Source of all values: a machine-learned model estimating the named method's output, not calculations or measurements. Some random noise has been added.

If you need the relaxed work of adhesion for Ru(0001) on zircon-type YVO4(100) with 3.4e14 H atoms per square centimetre between them (remark: not checked against measurements), surrogate r2SCAN gives 0.5 J/m2.
With surrogate r2SCAN, the relaxed adhesion energy (work per area to split the interface, minimized over which surface keeps the impurity) for the Ni(001)/Mg-ended KMgF3(001) (cubic perovskite structure) boundary decorated with Cl at 1/2 monolayer coverage (remark: not checked against measurements) is 0.0 J/m2.
Note on the nearest-neighbour pair of the F interstitial and an extra Cu atom between lattice sites in BN (P63/mmc) (remark: all defects neutral): defect-pair binding energy with surrogate HSE06 is 3.9 eV.
As for fluorite CaF2 with one Mn atom in an interstitial position sitting right next to the Cl interstitial, the pair binding energy (neutral charge states, negative if unbound) with surrogate HSE06 comes out at 6.7 eV.
Density functional theory with surrogate HSE06 puts the trap binding energy (last interstitial only, all species neutral, positive if trapped) for the Mn_i defect added to a monovacancy with two C substituted in its first shell in Ge at 4.53 eV.
Property: interfacial work of separation; system: Sn(100) deposited over 4.9 atoms/nm² of N on rock salt-type TaN(110) (remark: not checked against measurements); surrogate r2SCAN value: about 0.2 J/m2.
Property: work of separation (relaxed separated slabs minus the joined interface, per unit area, with the impurity on its preferred side); system: Au(111) bonded to wurtzite-type BeO(11-20) with 2.0e14 B atoms per square centimetre in between (remark: this method failed a lab check: a work of adhesion's change between two substrates); surrogate r2SCAN+rVV10 value: about 0.5 J/m².
For the segregation energy per dopant atom of the N_Si substitutional defect where Hf4CuSi4 meets Si(110) (remark: an idealized interface), surrogate r2SCAN yields -2.8 eV.
Note that the surrogate HSE06 binding energy for the 1NN complex of Be occupying one Si site with Ag at an interstitial site in Si2N2O (Cmc21) (remark: all defects neutral) is 5.69 eV.
